Properties predicted by machine learning for real and hypothetical materials (not calculations):

Ta3Mo on top of a-HfO2, interfacial oxygen 2 nm⁻² by ML-DFT-r2SCAN (remark: a learned potential made the glass) → unrelaxed work of separation 3.33 J/m²
crystalline NbHfTi2 on top of a-Al2O3, interfacial oxygen 4.5 nm⁻² by ML-DFT-r2SCAN (remark: a learned potential made the glass) → unrelaxed work of separation 2.72 J/m²